Estimated by a model fitted to DFT

| compound | case | functional | remark | charge-state transition level (0/-) referenced to the VBM [eV] |
|---|---|---|---|---|
| 4H-silicon carbide | substitutional vanadium on the Si site next to substitutional vanadium on the C site | ML-estimated DFT-HSE06 | shallow levels aren't counted | 2.45 |